Note: every value here is a machine-learned estimate of the named method's result; none was calculated or measured. Some random noise has been added.

ML-estimated r2SCAN+rVV10 | the interface between Tl(0001) and Ti2N(110) (anti-rutile structure) containing 1.10 ML of O (remark: this method has passed no lab check, and failed one on pairs that react) | interfacial work of separation (both surfaces relaxed, impurity retained by the one that binds it more strongly) | 0.9 J/m2
For a complex of the Ru-on-Sn substitution and S at a site normally held by O at nearest-neighbour separation in rutile SnO2, the neutral-pair binding energy at the ML-estimated HSE06 level of theory is 1.3 eV.
For reference, the ML-estimated HSE06 pair binding energy (energy of the isolated neutral defects minus that of the neutral pair) for one H atom in place of a host O atom and an extra C atom between lattice sites side by side in wurtzite BeO is 2.62 eV.
In ML-estimated r2SCAN, the film-substrate work of separation (including relaxation, with the impurity remaining on the surface where it is more stable) associated with the Ni(111)/AlN(10-10) (wurtzite structure) interface with Al impurities at 7.3e14 cm⁻² (remark: not checked against measurements) is about 2.2 J/m2.
At the ML-estimated HSE06 level, the pair dissociation energy (energy needed to split the neutral pair into isolated neutral defects) for the nearest-neighbour configuration of In on the Ca sublattice and a vacancy on the Ca sublattice in fluorite CaF2 is 6.1 eV.
For the Te_Si substitutional defect located at the Si(110)/HfZn2 boundary (remark: an idealized interface), the minimum segregation energy (interface minus semiconductor interior, at the most favourable site) expected from ML-estimated r2SCAN is -1.9 eV.
Within the ML-estimated r2SCAN+rVV10 approximation, the work of separation (relaxed separated slabs minus the joined interface, per unit area, with the impurity on its preferred side) for the In(101)/scheelite-type BaWO4(001) interface with P at an areal density of 13.2 nm^-2 (remark: this method failed a lab check: a work of adhesion's change between two substrates) takes the value 0.4 J/m2.
This section concerns the 1NN complex of one O atom in place of a host Si atom with one Ta atom in an interstitial position in SiGe, whose binding energy (cost of moving the two defects far apart, all species neutral) in ML-estimated HSE06 is 2.4 eV.
The short answer is that the ML-estimated HSE06 sequential binding energy (energy with which the preformed neutral cluster holds one further neutral interstitial) for interstitial Mo trapped by a complex of one vacancy and four Ge on adjoining lattice sites in Si is 2.8 eV.
Density functional theory with ML-estimated HSE06 puts the trapping energy (energy released when the neutral cluster binds one more neutral interstitial) for the dopant-decorated vacancy In3V in silicon with one Na atom in an interstitial position attached at 1.1 eV.
Within ML-estimated r2SCAN+rVV10, the separation energy per unit area (after relaxation, impurity kept on the side that minimizes the energy) for OsO2(110) (rutile structure) coated with Au(111), with Cr at 0.94 monolayer coverage at the boundary (remark: this method has passed no lab check, and failed one on pairs that react) comes to 3.32 J/m².
The ML-estimated HSE06 result for the incremental interstitial binding energy of one Sc atom in an interstitial position attached to the vacancy-centred NV cluster in silicon (remark: all defects neutral) is about 4.1 eV.
Question: For Pt occupying one Mo site as a nearest neighbour of the Si-on-Se substitution in monolayer MoSe2 (remark: all defects neutral), what is the pairwise binding energy in ML-estimated HSE06? Answer: 1.3 eV.
ML-estimated r2SCAN predicts the bulk-to-interface segregation energy for interstitial Fe at the buried interface of Yb3Ge5 (AlB2 type with ordered vacancies)-covered Ge(111) (remark: an idealized interface) to be about -1.99 eV.
When the vacancy-dopant cluster Sb4V in silicon after capturing N at an interstitial site is treated with ML-estimated HSE06, the trap binding energy (last interstitial only, all species neutral, positive if trapped) is about 0.7 eV.
